Approximate values from a learned model for known or invented materials (not calculations)

When double-layer TaReTe4 is calculated with ML-r²SCAN+rVV10 (remark: this method failed a lab check), the work of separation is 0.35 J m-2.
When double-layer TiTaS4 is calculated with ML-r²SCAN+rVV10 (remark: this method failed a lab check), the work of separation is 0.34 J m-2.
When double-layer TaMoS4 is calculated with ML-r²SCAN+rVV10 (remark: this method failed a lab check), the work of separation is 0.38 J m-2.
We ran ML-r²SCAN+rVV10 on double-layer Mn2NiSe4 (remark: this method failed a lab check) and found that its work of separation is 0.47 J m-2.
When bilayer TaFe2Te3 is calculated with ML-r²SCAN+rVV10 (remark: this method failed a lab check), the work of separation is 0.34 J m-2.
We ran ML-r²SCAN+rVV10 on double-layer TaNi2Se3 (remark: this method failed a lab check) and found that its work of separation is 0.34 J m-2.
When bilayer VS is calculated with ML-r²SCAN+rVV10 (remark: this method failed a lab check), the work of separation is 0.40 J m-2.
When bilayer YCBr is calculated with ML-r²SCAN+rVV10 (remark: this method failed a lab check), the work of separation is 0.23 J m-2.
We ran ML-r²SCAN+rVV10 on double-layer TaVS5 (remark: this method failed a lab check) and found that its work of separation is 0.33 J m-2.
We ran ML-r²SCAN+rVV10 on bilayer WCu2Te4 (remark: this method failed a lab check) and found that its work of separation is 0.34 J m-2.
When bilayer NbMoS4 is calculated with ML-r²SCAN+rVV10 (remark: this method failed a lab check), the work of separation is 0.38 J m-2.
When double-layer MoMnTeO6 is calculated with ML-r²SCAN+rVV10 (remark: this method failed a lab check), the work of separation is 0.54 J m-2.
When double-layer MgF2 is calculated with ML-r²SCAN+rVV10 (remark: this method failed a lab check), the work of separation is 0.31 J m-2.
We ran ML-r²SCAN+rVV10 on double-layer Sr2CuO2Br2 (remark: this method failed a lab check) and found that its work of separation is 0.30 J m-2.
We ran ML-r²SCAN+rVV10 on double-layer YCl3 (remark: this method failed a lab check) and found that its work of separation is 0.15 J m-2.
We ran ML-r²SCAN+rVV10 on double-layer V2GaS2 (remark: this method failed a lab check) and found that its work of separation is 0.40 J m-2.
When double-layer MoCdTeO6 is calculated with ML-r²SCAN+rVV10 (remark: this method failed a lab check), the work of separation is 0.55 J m-2.
When double-layer SbTe3 is calculated with ML-r²SCAN+rVV10 (remark: this method failed a lab check), the work of separation is 0.40 J m-2.
When double-layer CeNi2Te2 is calculated with ML-r²SCAN+rVV10 (remark: this method failed a lab check), the work of separation is 0.39 J m-2.
We ran ML-r²SCAN+rVV10 on double-layer HfAgTe (remark: this method failed a lab check) and found that its work of separation is 0.41 J m-2.
When double-layer SiP is calculated with ML-r²SCAN+rVV10 (remark: this method failed a lab check), the work of separation is 0.25 J m-2.
We ran ML-r²SCAN+rVV10 on double-layer Hf5P2Se4 (remark: this method failed a lab check) and found that its work of separation is 0.39 J m-2.
When double-layer ZrNI is calculated with ML-r²SCAN+rVV10 (remark: this method failed a lab check), the work of separation is 0.26 J m-2.
When double-layer Pt2CoBr10 is calculated with ML-r²SCAN+rVV10 (remark: this method failed a lab check), the work of separation is 0.24 J m-2.